Approximate values from a learned model for real and hypothetical materials.

| Crystal | Space group | Method | Remark | Result |
|---|---|---|---|---|
| Pt1 Sb2 Te5 (01-12) | R-3m, rhombohedral | ML-r2SCAN+rVV10 | - | WF 4.7 eV |
| Zn3In4Ga3Fe3Co6 | Fm-3m | ML-r2SCAN | - | E_f 0.1 eV per atom |
| amorphous Si73Al27 oxynitride with 45% N | - | ML-r2SCAN+rVV10 | a learned potential made the glass | formation energy -2.1 eV per atom |
| Co6 P4 Zn1 | P-6m2, hexagonal | ML-r2SCAN | without LO-TO splitting | highest-frequency Γ mode without LO–TO splitting 453 1/cm |
| N1 O1 P2 Sc1 Th2 | R3m, rhombohedral | ML-r2SCAN+U | - | compression modulus 121 GPa |
| Rh2In3Ga4As | Cccm | ML-r2SCAN | - | predicted energy band gap 0.0 eV |
| Ga15 In16 Pt1 Sn32 | I-4m2, tetragonal | ML-r2SCAN+rVV10 | - | G 20 GPa |
| Ca2 Ge1 N4 Si1 (102) | P2_1, monoclinic | ML-r2SCAN | - | ionization energy 3.7 eV |